The following values are all machine-learning estimates of the named functional's results, rather than calculations or measurements. Some random noise has been added.

For the neutral complex binding energy of germanium with a substitutional Na atom sitting right next to a single Hf atom replacing Ge, estimated HSE06 yields about 2.5 eV.
As for As on the Si sublattice in the interfacial region of ScGa2/SiGe(001) (remark: an idealized interface), the segregation energy (energy change on moving the dopant from inside the semiconductor to its most stable interface site) with estimated r2SCAN comes out at -1.27 eV.
At the estimated HSE06 level, the pair dissociation energy (energy needed to split the neutral pair into isolated neutral defects) for the nearest-neighbour pair of the Sn_Ga substitutional defect and one F atom in an interstitial position in zinc-blende GaP is 2.6 eV.
In this work, the neutral binding energy (referenced to the two isolated neutral defects, positive if pairing is favoured) for SiGe, ordered as zinc blende (the real alloy is random) containing the O_Ge substitutional defect and the Zn interstitial as nearest neighbours at the estimated HSE06 level is 2.99 eV.
Within the estimated HSE06 approximation, the binding energy (energy released when two neutral defects form a neutral pair) for the Re-on-Si substitution and Ta occupying one Si site side by side in hafnon, HfSiO4 takes the value 4.12 eV.
The entry for the Ru(0001)/O-ended PdCoO2(0001) (delafossite structure) interface with a sheet density of 6.3e14 Al atoms per cm² (remark: not checked against measurements) records the estimated r2SCAN film-substrate work of separation (including relaxation, with the impurity remaining on the surface where it is more stable) as 2.7 J/m2.
Property: segregation energy per atom (most stable interface position minus a position inside the semiconductor); system: a single Zr interstitial sitting between the Cr3Ga film and the Si(001) surface (remark: an idealized interface); estimated r2SCAN value: -2.5 eV.
Going by estimated HSE06, the neutral complex binding energy for Ca at a site normally held by N with C substituting for Si as its nearest neighbour in orthorhombic Si2N2O should be about 3.1 eV.
We report the estimated r2SCAN segregation energy (dopant energy at the best interface site minus that inside the semiconductor) for the ZrNi3 (relaxed from COD 1523228)/Si(001) interface with an extra Mo atom between lattice sites (remark: an idealized interface) as -2.4 eV.
If you need the relaxed film-substrate work of separation for Ni(001) on Ga2O3(010) (β-gallia structure) with H at a coverage of 0.32 ML trapped beneath the film (remark: this method failed a lab check: a work of adhesion's change between two substrates), estimated r2SCAN+rVV10 gives 2.2 J/m².
Modelling an extra Nb atom between lattice sites at the boundary between Ge(001) and a film of Cu (remark: an idealized interface) with estimated r2SCAN, one finds that the bulk-to-interface segregation energy is -2.62 eV.
The predicted total binding energy (energy released on assembling the neutral cluster from isolated neutral defects) for a vacancy decorated with one Te and two Ga on adjacent substitutional sites in silicon, using estimated HSE06, is 5.8 eV.
The estimated HSE06 functional places the association energy (energy released on pairing, with all species neutral) for the nearest-neighbour configuration of the Zn interstitial and a single Be atom replacing Zr in zircon, ZrSiO4 at about 7.79 eV.
Result for Sn(100) on β-gallia-type Ga2O3(100) with 0.83 ML of N between them (remark: not checked against measurements), estimated r2SCAN level, impurity-modified work of separation: about 0.38 J/m2.
For F on a host lattice site immediately neighbouring an extra Cr atom between lattice sites in Ge, the neutral complex binding energy expected from estimated HSE06 is about 2.2 eV.
As for the 1NN complex of Cd at a site normally held by C with one Cr atom in an interstitial position in diamond, the binding energy (cost of moving the two defects far apart, all species neutral) with estimated HSE06 comes out at 5.5 eV.
When interstitial Zr at the SiGe(001) face beneath a layer of YCu2 (remark: an idealized interface) is treated with estimated r2SCAN, the interface segregation energy (lowest-energy interface site minus semiconductor bulk site) is -2.52 eV.
Going by estimated HSE06, the association energy (energy released on pairing, with all species neutral) for one H atom in an interstitial position directly beside the Zr_i defect in SiGe, ordered as zinc blende (the real alloy is random) should be 1.5 eV.
